Properties predicted by machine learning (not simulated directly):

ScAl₃N₄ (P3m1, no. 156), carbon on the nitrogen site, optimal growth conditions for forming the defect | ML-r²SCAN+rVV10 with HSE06 band edges (remark: further charges may be stable) | E_form (E_F at midgap) 1.1 eV
potassium neodymium double tungstate (KNdW₂O₈) (I-4, no. 82), (100) face | ML-r2SCAN | E_surf 0.7 J/m²
Au(111)–SnO₂(110) interface | ML-r²SCAN+rVV10 with HSE06 band edges | Schottky barrier height for electrons 0.0 eV
Co₁₂MoRu₃Au₁₅ (P-1, no. 2), molybdenum–ruthenium anti-site defect pair, charge: 0 | ML-r2SCAN | swap energy ΔE_swap for two nearby atoms -0.1 eV
TaVO₅(100) [Pnma] contacted by RuO₂(100) [P4₂/mnm] | ML-r²SCAN+rVV10 with HSE06 band edges (remark: this method failed a lab check) | Schottky barrier height for electrons 0.6 eV
IrGa3 (P63/mmc) | ML-r2SCAN (remark: without LO-TO splitting) | highest Γ-point phonon frequency 254 cm-1
La₉Y₃Ga₄Se₂₄ (P-1, no. 2) | ML-r²SCAN+rVV10 | isotropic average of the lattice thermal conductivity tensor at 300 K without isotopic disorder (phonon Boltzmann equation, r2SCAN meta-GGA) 0.8 W/m-K
V₃Pd deposited on ZnO(10-10) | ML-r2SCAN | interfacial energy γ 0.7 J/m²
Pt₂GeS₆ (P2/m, no. 10), (001) face | ML-r2SCAN | ionization potential (IP) 6.2 eV
Ti₄Ga₂N (I4₁/amd, no. 141), gallium–titanium anti-site defect pair, charge: 0 | ML-r2SCAN | swap energy ΔE_swap for two nearby atoms 2.7 eV
amorphous germanium-selenium-sulfur (32 at.% Ge, 54 at.% Se and 14 at.% S) | ML-r²SCAN+D3 (remark: a learned potential made the glass) | E_form -0.2 eV/atom
BaMg₁₁Hg (C2/m, no. 12), (101) face | ML-r²SCAN+rVV10 | E_surf 0.8 J/m²
Pbcn AlTaO4(010) on I4/mmm Bi2O2Se(101) | ML-r²SCAN+rVV10 with HSE06 band edges | valence band lineup (AlTaO₄ measured from Bi₂O₂Se) -2.0 eV
Yb4AmO(BO3)3 (Cm) | ML-r2SCAN | estimated band-gap energy 0.0 eV
amorphous germanium-arsenic-selenium (25 at.% Ge, 40 at.% As and 35 at.% Se) | ML-HSE06 (remark: a learned potential made the glass) | estimated band gap excluding tail states 1.8 eV
Hf₂Ni₃Pd₃ (C2/m, no. 12) | ML-r2SCAN | ρ(300 K) 17 μΩ-cm
Be14ZnCdSe16 (C2) | ML-r2SCAN | isotropic average of the lattice thermal conductivity tensor at 300 K without isotopic disorder (phonon Boltzmann equation, r2SCAN meta-GGA) 19 W/m-K
Ni2RhIr2 (Cmcm) | ML-r²SCAN+rVV10 | bulk modulus B 293 GPa
ErAs₂Ge₂ (P-3m1, no. 164) | ML-r2SCAN | ρ(300 K) 44 μΩ-cm
Ga₀.₇₅Al₀.₂₅As–AlAs heterointerface (substrate: Al₀.₅₆₂₅Ga₀.₄₃₇₅As(001)) | ML-HSE06+SOC (remark: this method failed a lab check) | conduction band lineup (AlAs measured from Al₀.₂₅Ga₀.₇₅As) -0.1 eV
Ni₃PtAl₄ (P2₁/m, no. 11), nickel–platinum anti-site defect pair, charge: 0 | ML-r2SCAN | swap energy ΔE_swap for two nearby atoms 0.0 eV
amorphous Ge18Se61S21 | ML-r²SCAN+rVV10 (remark: a learned potential made the glass) | Young's modulus 12 GPa
AuIn2 on H-terminated diamond(110) | ML-r²SCAN with HSE06 band edges (remark: this method failed a lab check) | Schottky barrier height for electrons 4.9 eV
CoGaIO₆ (P-31c, no. 163) | ML-r²SCAN+U | estimated band-gap energy 2.2 eV
La₂NiIrO₆ (P2₁/c, no. 14), (11-3) face, from the bulk band edges | ML-HSE06 | ionization potential (IP) 5.3 eV
Ti₂ZnGe₃ (Amm2, no. 38), neutral zinc vacancy defect, Zn-rich regime | ML-r2SCAN | E_form 1.0 eV
Ga₀.₃₇₅In₀.₆₂₅P–Cd₀.₅₆₂₅Zn₀.₄₃₇₅Se heterointerface (substrate: GaAs(001)) | ML-HSE06+SOC (remark: this method failed a lab check) | valence band lineup (In₀.₆₂₅Ga₀.₃₇₅P measured from Zn₀.₄₃₇₅Cd₀.₅₆₂₅Se) 0.3 eV
FeBi₃O₆ (R-3, no. 148), (11-20) face | an ML model of the study of adsorption in HSE06+D4 (starting from r²SCAN's structures) | NH₃ adsorption energy (HSE06+D4) -0.7 eV
RbK₂YbV₂O₈ (Cc, no. 9) | ML-r2SCAN (remark: without LO-TO splitting) | highest Γ-point phonon frequency 934 cm-1
La₂Fe₁₂Si₇ (P-6, no. 174) | ML-r2SCAN | plasma energy 1.5 eV
Mg₉In₁₄GeS₃₂ (Cmm2, no. 35) | ML-r²SCAN and r²SCAN+rVV10 | static ε_r 11
largely disordered Zn₃W/a-ZrO₂ stack | ML-r2SCAN (remark: a learned potential made the glass) | unrelaxed interfacial separation energy per unit area 1.7 J/m²